crystal & symmetry & theory & result \\
\hline
PaCaLiS$_4$ & Imma & ML-r2SCAN + SOC & linear spin-splitting coefficient of the conduction band 0.0000 eV Å \\
NaMgTlI$_6$ & P2$_1$/c & ML-r2SCAN+U & estimated lowest direct bandgap 1.09 eV \\
CoLiSi$_2$O$_6$ & C2/c & ML-r2SCAN0 & theoretical density 3.76 g/cm³ \\
In2IrO6 & P42/mnm & ML-r2SCAN & E$_{ZPE}$ 66.2 meV atom⁻¹ \\